Provenance: each value below was estimated by a machine-learned model emulating the named method, and none was calculated or measured. Some random noise has been added.

The entry for Au(111) deposited over an amount of F equivalent to 0.50 ML on rock salt-type TiN(001) (remark: not checked against measurements) records the ML-r2SCAN work of separation (relaxed, with the impurity staying on whichever surface gives the lower energy) as 0.1 J/m².
Within ML-r2SCAN, the relaxed separation energy per unit area for the Ni(001)/RuO2(100) (rutile structure) interface after the addition of a sheet density of 3.6e14 H atoms per cm² (remark: not checked against measurements) comes to 2.31 J/m2.
With ML-r2SCAN, the relaxed adhesion energy (work per area to split the interface, minimized over which surface keeps the impurity) for Sb(0001) deposited over 13.0 atoms/nm² of S on tugarinovite-type MoO2(010) (remark: not checked against measurements) is 0.2 J/m2.
When RuAl(110) in contact with rutile-type IrO2(110) across an interface containing F at a coverage of 0.60 ML (remark: this method has passed no lab check, and failed one on pairs that react) is treated with ML-r2SCAN+rVV10, the relaxed work of adhesion is about 1.5 J/m2.
Based on ML-r2SCAN+rVV10, the interfacial work of separation (both surfaces relaxed, impurity retained by the one that binds it more strongly) for the Rh(001)/fluorite-type ThO2(111) boundary decorated with an amount of Si equivalent to 0.40 ML (remark: this method failed a lab check: a work of adhesion's change between two substrates) is estimated at 1.51 J/m².
Entry for Pb(001) on Sn-ended 211 MAX-type Zr2SnC(0001) with 0.55 ML of Zr where the two meet (remark: this method has passed no lab check, and failed one on pairs that react): ML-r2SCAN+rVV10 interfacial work of separation (both surfaces relaxed, impurity retained by the one that binds it more strongly) = 1.9 J/m2.
The ML-r2SCAN+rVV10 relaxed adhesion energy (work per area to split the interface, minimized over which surface keeps the impurity) for TiN(001)/tungsten carbide-type TaN(10-10) with 11.9 H atoms per square nanometre between film and substrate (remark: this method has passed no lab check, and failed one on pairs that react) is 0.85 J/m².
The predicted relaxed separation work for an overlayer of K(110) on molybdenum disilicide-type WSi2(001) with an amount of Cr equivalent to 1.83 ML at the buried interface (remark: this method has passed no lab check, and failed one on pairs that react), using ML-r2SCAN+rVV10, is 1.2 J/m2.
The ML-r2SCAN+rVV10 number for the relaxed separation work (lower of the values for leaving the impurity on the film or on the substrate) of CuAu(101) bonded to tetragonal zirconia-type HfO2(101) with S at a coverage of 2/3 ML in between (remark: this method failed a lab check: a work of adhesion's change between two substrates) is 0.6 J/m².
For an interface holding 11.2 atoms/nm² of Zr between Mo(110) and rock salt-type ZrC(110) (remark: this method has passed no lab check, and failed one on pairs that react), we find the ML-r2SCAN+rVV10 interfacial work of separation to be 3.8 J/m2.
The impurity-modified work of separation obtained with ML-r2SCAN for the Sb(0001)/LaGaO3(120) (orthorhombic perovskite structure) boundary decorated with 6.1e14 atoms/cm² of Cl (remark: not checked against measurements) is 0.4 J/m².
The ML-r2SCAN data give the film-substrate work of separation (including relaxation, with the impurity remaining on the surface where it is more stable) for the Cu(001)/ruthenium diboride-type RuB2(110) junction incorporating 11.4 atoms/nm² of Si (remark: not checked against measurements) as about 2.5 J/m2.
[ML-r2SCAN] The work of separation (relaxed separated slabs minus the joined interface, per unit area, with the impurity on its preferred side) for the Au(001)/CuAl2-type Ni2B(112) interface with a sheet density of 5.9e14 H atoms per cm² (remark: not checked against measurements) is about 1.78 J/m2.
If ML-r2SCAN+rVV10 is used for the interface between Tl(0001) and rock salt-type TaN(110) containing S at 4.9 atoms per nm² (remark: this method has passed no lab check, and failed one on pairs that react), the resulting relaxed work of separation (cost per unit area of detaching the film, with the impurity on the more favourable face) is about 1.0 J/m².
